Sr6Mg9USi6N20 is associated with an ML-estimated volume per atom of 13.39 Å³.